Estimates for ideal, clean interfaces

At the ML-estimated r2SCAN+rVV10 level, Cu6Sn5(100) on NbSe3(001) shows a work of separation of 0.82 J/m². According to ML-estimated r2SCAN+rVV10, TaB2(10-11) on MgPd(100) has a work of separation of 2.97 J/m². According to ML-estimated r2SCAN+rVV10, PdCoO2(01-15) on GeAsSe(001) (remark: this method failed a lab check: work of separation) has a work of separation of 1.33 J/m². At the ML-estimated r2SCAN+rVV10 level, LaH2(110) on Bi2TeO5(100) (remark: this method failed a lab check: work of separation) shows a work of separation of 0.96 J/m².